# Output of a DFT surrogate for known or invented materials (not first-principles results)

With ML-DFT (r2SCAN), we obtain for the (010) surface of CaAl2O4 (P212121) an ionization energy of 5.88 eV.
With ML-DFT (r2SCAN), we obtain for the Y3Mg2CoSe8(01-12) surface (R-3m) an ionization energy of 5.57 eV.